Machine-learning estimates, not calculations

crystal  space group  case  theory  result
β-silicon carbide  -  substitutional B impurity at the Si site paired with a substitutional S impurity at the Si site  ML-estimated HSE06 hybrid DFT  pairing energy (B_Si (q = -1) + S_Si (q = +1) -> (B_Si-S_Si) (q = 0), > 0 is attractive) 0.74 eV
wurtzite gallium nitride  -  substitutional P impurity at the N site paired with a substitutional Ti impurity at the Ga site  ML-predicted HSE06 hybrid DFT  pairing energy (neutral defects, > 0 is attractive) 0.19 eV
wurtzite aluminum nitride  -  substitutional In impurity at the Al site paired with Li in an interstitial position  ML-predicted HSE06 hybrid DFT  pairing energy (In_Al (q = 0) + Li_i (q = +1) -> (In_Al-Li_i) (q = +1), > 0 is attractive) 0.08 eV
monoclinic zirconia  P2_1/c  Cl in an interstitial position paired with F in an interstitial position  surrogate HSE06 hybrid DFT  pairing energy (Cl_i (q = +1) + F_i (q = -1) -> (Cl_i-F_i) (q = 0), > 0 is attractive) 0.78 eV
monoclinic HfO2  P21/c  Si on O's site next to interstitial Li  ML-HSE06 hybrid DFT  pairing energy (Fermi level at the host's own trapped hole's level, > 0 is attractive) -0.93 eV
bixbyite In2O3  Ia-3  Ti on In's site next to W on In's site  ML-estimated HSE06 hybrid DFT  pairing energy (n-type limit, EF = Ec, > 0 is attractive) -0.51 eV
h-BN  P63/mmc  In on B's site next to Nb on B's site  surrogate HSE06 hybrid DFT  pairing energy (neutral defects, > 0 is attractive) 0.76 eV
C  Fd-3m  Sr on C's site next to Te on C's site  ML-predicted HSE06 hybrid DFT  pairing energy (Sr_C (q = -2) + Te_C (q = +1) -> (Sr_C-Te_C) (q = -1), > 0 is attractive) 4.07 eV
α-alumina  R-3c  substitutional N impurity at the O site paired with a substitutional S impurity at the O site  estimated HSE06 hybrid DFT  pairing energy (N_O (q = 0) + S_O (q = +1) -> (N_O-S_O) (q = +1), > 0 is attractive) 1.54 eV
zinc-blende GaAs  F-43m  Hf on Ga's site next to Mo on Ga's site  estimated HSE06 hybrid DFT  pairing energy (p-type limit, EF = Ev, > 0 is attractive) -0.39 eV
beta-gallium oxide  C2/m  substitutional Li impurity at the Ga site paired with a substitutional Lu impurity at the Ga site  surrogate HSE06 hybrid DFT  pairing energy (neutral defects, > 0 is attractive) 0.49 eV
beta-silicon nitride  -  substitutional S impurity at the N site paired with a substitutional Zn impurity at the Si site  ML-estimated HSE06 hybrid DFT  pairing energy (S_N (q = +1) + Zn_Si (q = -1) -> (S_N-Zn_Si) (q = 0), > 0 is attractive) 1.53 eV
rutile titanium dioxide  -  substitutional S impurity at the O site paired with Na in an interstitial position  surrogate HSE06 hybrid DFT  pairing energy (S_O (q = +4) + Na_i (q = +1) -> (S_O-Na_i) (q = +5), > 0 is attractive) -0.04 eV
silicon-I  -  substitutional In atom paired with a substitutional Pd atom  ML-predicted HSE06 hybrid DFT  pairing energy (In_Si (q = 0) + Pd_Si (q = +1) -> (In_Si-Pd_Si) (q = +1), > 0 is attractive) 1.31 eV
tungstenite (tungsten disulfide)  P6_3/mmc  substitutional C impurity at the S site paired with a substitutional Mg impurity at the W site  ML-HSE06 hybrid DFT  pairing energy (C_S (q = 0) + Mg_W (q = 0) -> (C_S-Mg_W) (q = 0), > 0 is attractive) 1.16 eV
α-quartz silica  P3_221  substitutional Ga impurity at the O site paired with a substitutional Hf impurity at the Si site  ML-estimated HSE06 hybrid DFT  pairing energy (neutral defects, > 0 is attractive) 0.69 eV
zinc-blende AlAs  F-43m  Mg on Al's site next to W on Al's site  ML-predicted HSE06 hybrid DFT  pairing energy (EF = Ev + Eg/2, > 0 is attractive) 0.42 eV
rhombohedral lanthanum aluminate  -  substitutional Mo impurity at the La site paired with a substitutional Zn impurity at the Al site  ML-HSE06 hybrid DFT  pairing energy (neutral defects, > 0 is attractive) 3.17 eV
ordered Hf0.5Zr0.5O2  Pc  substitutional As impurity at the Hf site paired with H in an interstitial position, an ordered alloy  ML-predicted HSE06 hybrid DFT  pairing energy (As_Hf (q = 0) + H_i (q = -1) -> (As_Hf-H_i) (q = -1), > 0 is attractive) 1.22 eV
cubic boron arsenide  F-43m  substitutional C impurity at the As site paired with a substitutional Sc impurity at the B site  surrogate HSE06 hybrid DFT  pairing energy (n-type limit, EF = Ec, > 0 is attractive) 0.76 eV
zinc blende cadmium telluride  -  substitutional Na impurity at the Cd site paired with F in an interstitial position  surrogate HSE06 hybrid DFT  pairing energy (neutral defects, > 0 is attractive) 0.89 eV
sinoite (disilicon dinitride oxide)  -  substitutional Lu impurity at the Si site paired with a substitutional S impurity at the O site  ML-estimated HSE06 hybrid DFT  pairing energy (Lu_Si (q = -1) + S_O (q = 0) -> (Lu_Si-S_O) (q = -1), > 0 is attractive) 0.35 eV
CuAu-I ordered In0.5Ga0.5As  P-4m2  substitutional Ca impurity at the Ga site paired with Ni in an interstitial position, an ordered alloy  surrogate HSE06 hybrid DFT  pairing energy (Ca_Ga (q = -1) + Ni_i (q = +1) -> (Ca_Ga-Ni_i) (q = 0), > 0 is attractive) 0.47 eV
zincite (zinc oxide)  -  substitutional C impurity at the Zn site paired with a substitutional P impurity at the O site  ML-predicted HSE06 hybrid DFT  pairing energy (C_Zn (q = +2) + P_O (q = +3) -> (C_Zn-P_O) (q = +5), > 0 is attractive) 1.07 eV
InGaZnO4  P2/m  Na on In's site next to Ti on Zn's site, an ordered alloy  ML-estimated HSE06 hybrid DFT  pairing energy (Na_In (q = -1) + Ti_Zn (q = +2) -> (Na_In-Ti_Zn) (q = +1), > 0 is attractive) 0.84 eV
cubic yttrium oxide  -  substitutional Ge impurity at the Y site paired with Ni in an interstitial position  ML-predicted HSE06 hybrid DFT  pairing energy (Ge_Y (q = -3) + Ni_i (q = 0) -> (Ge_Y-Ni_i) (q = -3), > 0 is attractive) 1.48 eV
A-lanthanum oxide  -  substitutional Fe impurity at the La site paired with vanadium in an interstitial position  estimated HSE06 hybrid DFT  pairing energy (neutral defects, > 0 is attractive) 2.8 eV
2H-tungsten diselenide  -  substitutional O impurity at the Se site paired with Cu in an interstitial position  ML-estimated HSE06 hybrid DFT  pairing energy (neutral defects, > 0 is attractive) 0.07 eV
molybdenite (molybdenum disulfide)  P6_3/mmc  substitutional Na impurity at the Mo site paired with a substitutional O impurity at the S site  ML-estimated HSE06 hybrid DFT  pairing energy (Na_Mo (q = -1) + O_S (q = 0) -> (Na_Mo-O_S) (q = -1), > 0 is attractive) 1.06 eV